Estimated by a model fitted to DFT

At the ML-r²SCAN+rVV10 level, R-3m PtCoO2(0001) on P-3m1 Nd2O3(0001) (remark: this method failed a lab check: work of separation) shows a work of separation of 2.68 J/m².
At the ML-r²SCAN+rVV10 level, I41/amd Sn(100) on P6/mmm NdGa2(0001) shows a work of separation of 2.06 J/m².
According to ML-r²SCAN+rVV10, Fm-3m Co2FeSi(110) on Pm-3m trinickel silicide (110) has a work of separation of 4.82 J/m².
According to ML-r²SCAN+rVV10, Im-3m radium(100) on Pm-3m HoMg(100) has a work of separation of 1.06 J/m².
At the ML-r²SCAN+rVV10 level, P6/mmm BaAg5(0001) on Fm-3m Co2MnSi(111) shows a work of separation of 2.52 J/m².
At the ML-r²SCAN+rVV10 level, Pnma Pt2Ge3(100) on P63/mcm Y5Ge3(10-10) shows a work of separation of 3.3 J/m².
At the ML-r²SCAN+rVV10 level, Fddd titanium digermanide (111) on Fm-3m indium monotelluride (111) shows a work of separation of 0.99 J/m².
At the ML-r²SCAN+rVV10 level, P63/mmc trititanium aluminide (0001) on Cmcm tantalum(V) nitride (110) (remark: this method failed a lab check: work of separation) shows a work of separation of 3.42 J/m².
According to ML-r²SCAN+rVV10, P63/mmc cobalt(0001) on Cmc21 molybdenum diphosphide (010) has a work of separation of 2.77 J/m².
At the ML-r²SCAN+rVV10 level, Fd-3m HfW2(110) on P4/mmm FeNi(001) shows a work of separation of 5.13 J/m².
According to ML-r²SCAN+rVV10, Rh(111) on TiAl-ended Ti3AlN(111) (antiperovskite structure) (remark: this method has passed no lab check, and failed one on pairs that react) has a work of separation of 5.98 J/m².
At the ML-r²SCAN+rVV10 level, Fm-3m PtIn2(110) on Fm-3m sodium telluride (110) (remark: this method failed a lab check: work of separation) shows a work of separation of 0.71 J/m².
At the ML-r²SCAN+rVV10 level, P-421m AgYTe2(001) on P-1 HZO(001) [baddeleyite (001)] shows a work of separation of 1.06 J/m².
At the ML-r²SCAN+rVV10 level, ruthenium aluminide (110) on lead(II) oxide (001) (litharge type) (remark: this method failed a lab check: a work of adhesion's change between two substrates) shows a work of separation of 0.95 J/m².
According to ML-r²SCAN+rVV10, Fm-3m lanthanum monosulfide (100) on Pnnm iron diphosphide (101) (remark: this method failed a lab check: work of separation) has a work of separation of 2.54 J/m².
At the ML-r²SCAN+rVV10 level, P-3m1 calcium iodide (0001) on Pnma InSbS3(001) shows a work of separation of 0.16 J/m².